Estimates for ideal, clean interfaces

[estimated r²SCAN+rVV10] cubic TbHg(100)/tetragonal BaWO₄(001) interface (remark: this method failed a lab check: work of separation): work of separation per unit area = 1.4 J/m²
[estimated r²SCAN+rVV10] monoclinic Ba₃As₁₄(010)/cubic KMgF₃(110) interface: work of separation per unit area = 0.4 J/m²
[estimated r²SCAN+rVV10] L10 MnPt(001)/orthorhombic AuSn₄(010) interface: work of separation per unit area = 2.4 J/m²
[estimated r²SCAN+rVV10] Pm-3m YMg(100) on I4/mmm Cs2HgO2(101) (remark: this method failed a lab check: work of separation): work of separation per unit area = 2 J/m²
[estimated r²SCAN+rVV10] MAX-phase Zr₂InN(0001)/trigonal Sb₂Te(0001) interface: work of separation per unit area = 2.1 J/m²
[estimated r²SCAN+rVV10] cubic VN(100)/tetragonal BaNb₄O₆(001) interface: work of separation per unit area = 2.3 J/m²
[estimated r²SCAN+rVV10] cubic YbHg(100)/hexagonal MgTe(112̄0) interface (remark: this method failed a lab check: work of separation): work of separation per unit area = 1 J/m²
[estimated r²SCAN+rVV10] I41/amd TiO2(101) on Pca21 HfO2(210): work of separation per unit area = 1.5 J/m²
[estimated r²SCAN+rVV10] P63/mcm Ta5N6(10-10) on I41md TaP(001): work of separation per unit area = 4.4 J/m²
[estimated r²SCAN+rVV10] tetragonal TiAlN₂(001) [rock salt (100)]/AlB2-type ThNi₂(101̄0) interface: work of separation per unit area = 3.3 J/m²
[estimated r²SCAN+rVV10] hexagonal NiAs(101̄0)/hexagonal CdSe(112̄0) interface (remark: this method failed a lab check: work of separation): work of separation per unit area = 0.4 J/m²
[estimated r²SCAN+rVV10] hexagonal NbN(101̄1)/orthorhombic CaZrO₃(001) interface (remark: this method failed a lab check: work of separation): work of separation per unit area = 2.2 J/m²